These calculated values have been blurred a little, so none is exact

approximate HSE06 hybrid DFT run on bixbyite In2O3 [Ia-3], C at the O position complexed with Mo at the In position (remark: the host may rearrange around C_O–Mo_In(+8); C_O–Mo_In(+8) may not be converged; C_O(+6) may not be converged; a level of C_O–Mo_In may be missing) finished: binding energy (positive if they attract) (Fermi level at the host's own trapped hole's level) = -5.94 eV
approximate HSE06 hybrid DFT run on monoclinic HfO2, C at the O position complexed with C at the O position (remark: C_O–C_O(+8) may not be converged; the host may rearrange around C_O–C_O(+8); a level of C_O–C_O may be missing) finished: binding energy (positive if they attract) (C_O(+4) + C_O(+4) → C_O–C_O(+8)) = -2.1 eV
approximate HSE06 hybrid DFT run on HfZrO4 [Pc], Al on Hf's site next to W on Hf's site, an ordered alloy finished: binding energy (positive if they attract) (Al_Hf(-1) + W_Hf(0) → Al_Hf–W_Hf(-1)) = 0.39 eV
approximate HSE06 hybrid DFT run on hexagonal BN, Al at the B position complexed with Mg at the B position (remark: Al_B–Mg_B(+1) has rearranged away from the named sites) finished: binding energy (positive if they attract) (Al_B(0) + Mg_B(+1) → Al_B–Mg_B(+1)) = 0.72 eV
approximate HSE06 hybrid DFT run on cubic O3Y2 [Ia-3], oxygen–yttrium divacancy (remark: the host may rearrange around v_O–v_Y(+2)) finished: binding energy (positive if they attract) (v_O(+2) + v_Y(0) → v_O–v_Y(+2)) = 1.08 eV
approximate HSE06 hybrid DFT run on 4H-SiC [P63mc], Al on Si's site next to P on C's site finished: binding energy (positive if they attract) (Al_Si(-1) + P_C(+1) → Al_Si–P_C(0)) = 0.16 eV
approximate HSE06 hybrid DFT run on rutile O2Sn, Nb at the Sn position complexed with a vacant O site finished: binding energy (positive if they attract) (between neutral defects) = -0.07 eV
approximate HSE06 hybrid DFT run on rutile GeO2, H interstitial complexed with a H interstitial finished: binding energy (positive if they attract) (between neutral defects) = -0.32 eV
approximate HSE06 hybrid DFT run on wurtzite GaN [P6_3mc], Cd at the Ga position complexed with S at the N position finished: binding energy (positive if they attract) (Cd_Ga(-1) + S_N(+1) → Cd_Ga–S_N(0)) = 0.9 eV
approximate HSE06 hybrid DFT run on ZB AsGa, Si at the Ga position complexed with a vacant As site (remark: Si_Ga–v_As can rearrange into a lower defect; v_As can rearrange into a lower defect) finished: binding energy (positive if they attract) (Si_Ga(+1) + v_As(+1) → Si_Ga–v_As(+2)) = -0.47 eV
approximate HSE06 hybrid DFT run on alpha-quartz O2Si, B at the Si position complexed with Ga at the Si position finished: binding energy (positive if they attract) (B_Si(-1) + Ga_Si(-1) → B_Si–Ga_Si(-2)) = -1.18 eV
approximate HSE06 hybrid DFT run on zinc-blende InP, Sn at the In position complexed with Sn at the In position finished: binding energy (positive if they attract) (Sn_In(+1) + Sn_In(+1) → Sn_In–Sn_In(+2)) = -0.15 eV
approximate HSE06 hybrid DFT run on monoclinic O2Zr [P2_1/c], Sr at the Zr position complexed with Ta at the Zr position finished: binding energy (positive if they attract) (Fermi level at mid-gap) = 0.1 eV
approximate HSE06 hybrid DFT run on cubic O3Sc2 [Ia-3], Al at the Sc position complexed with N at the O position finished: binding energy (positive if they attract) (Al_Sc(0) + N_O(+4) → Al_Sc–N_O(+4)) = 0.83 eV
approximate HSE06 hybrid DFT run on zinc-blende SZn, H interstitial complexed with a H interstitial finished: binding energy (positive if they attract) (Fermi level at mid-gap) = 1.71 eV
approximate HSE06 hybrid DFT run on rhombohedral AlLaO3, F at the O position complexed with F at the O position finished: binding energy (positive if they attract) (F_O(+1) + F_O(+1) → F_O–F_O(+2)) = 0.38 eV
approximate HSE06 hybrid DFT run on β-Ga2O3, Al at the Ga position complexed with In at the Ga position finished: binding energy (positive if they attract) (between neutral defects) = 0.08 eV
approximate HSE06 hybrid DFT run on alpha-Al2O3 [R-3c], F at the O position complexed with a vacant Al site (remark: v_Al can rearrange into a lower defect) finished: binding energy (positive if they attract) (F_O(+1) + v_Al(-1) → F_O–v_Al(0)) = 1.78 eV
approximate HSE06 hybrid DFT run on zinc-blende CdTe, Cl at the Te position complexed with a H interstitial finished: binding energy (positive if they attract) (Fermi level at the conduction band's bottom) = 1.13 eV
approximate HSE06 hybrid DFT run on diamond (C), substitutional O dopant complexed with a substitutional S dopant (remark: O_C–S_C(-2) has rearranged away from the named sites) finished: binding energy (positive if they attract) (O_C(-2) + S_C(0) → O_C–S_C(-2)) = 5.97 eV
approximate HSE06 hybrid DFT run on monoclinic GaInO4Zn [P2/m], Li at the Zn position complexed with Li at the Zn position, an ordered alloy (remark: the host may rearrange around Li_Zn–Li_Zn(0)) finished: binding energy (positive if they attract) (Li_Zn(0) + Li_Zn(0) → Li_Zn–Li_Zn(0)) = 0.37 eV
approximate HSE06 hybrid DFT run on diamond-cubic Ge, substitutional B dopant complexed with a substitutional N dopant finished: binding energy (positive if they attract) (Fermi level at the conduction band's bottom) = -0.65 eV